Within ML-r2SCAN+U, monoclinic TlAlF₄ in C2/c, monoclinic is found to have a ZPE of 53.9 meV atom⁻¹. Within ML-DFT-r2SCAN, NaPb2IO6 in P21/c is found to have a ZPE of 55.0 meV atom⁻¹.